ML-HSE gives a Eu-on-Y substitution in YSi₃N₅ (P2₁2₁2₁, no. 19) (remark: further charges may be stable) a (0/-) CTL above the VBM of 2.47 eV. ML-r2SCAN+rVV10 with HSE06 band edges gives a Se-site vacancy in Zn₃TeSe₂ (Cc, no. 9) (remark: further charges may be stable) a (0/-) CTL above the VBM of 1.83 eV. ML-r2SCAN with HSE06 band edges gives an Al-on-Zr substitution in Sr₇ZrB₆O₁₈ (R-3, no. 148) (remark: further charges may be stable) a (0/-) CTL above the VBM of 1.55 eV. ML-r2SCAN with HSE06 band edges gives a Sn-on-vanadium substitution in VCuO₃ (R-3, no. 148) (remark: further charges may be stable) a (0/-) CTL above the VBM of 0.13 eV. ML-DD-RSH-CAM predicts that a B-on-Si substitution in Si₅O(PO₄)₆ (silicon oxide phosphate) (R-3, no. 148) (remark: further charges may be stable) has a (0/-) CTL above the VBM of 3.31 eV. ML-r2SCAN with HSE06 band edges gives a Fe-on-Ta substitution in weberite-type TaY₃O₇ (C222₁, no. 20) (remark: further charges may be stable) a (0/-) CTL above the VBM of 1.46 eV. ML-DD-RSH-CAM gives a Dy-on-Al substitution in Al₂GeO₅ (Pnma, no. 62) (remark: further charges may be stable; 4f levels left out) a (0/-) CTL above the VBM of 7.14 eV. ML-HSE predicts that a C-on-Al substitution in Al₂Cu₂Te₃S (C2, no. 5) (remark: further charges may be stable) has a (0/-) CTL above the VBM of 0.66 eV. ML-HSE gives Se on the Al site in Al₄Cu₃SbSe₆ (R3, no. 146) (remark: further charges may be stable) a (0/-) CTL above the VBM of 0.76 eV. ML-r2SCAN with HSE06 band edges gives a Mg-on-Sc substitution in orthorhombic perovskite yttrium scandate (remark: further charges may be stable) a (0/-) CTL above the VBM of 0.78 eV. ML-DD-RSH-CAM predicts that Cu in an interstitial position in HfTiO₄ (hafnium titanate) (I4₁/a, no. 88) (remark: further charges may be stable) has a (0/-) CTL above the VBM of 5.16 eV. ML-HSE predicts that a Cu-on-Ga substitution in GaSb (gallium antimonide) (P6₃mc, no. 186) (remark: further charges may be stable) has a (0/-) CTL above the VBM of 0.00 eV.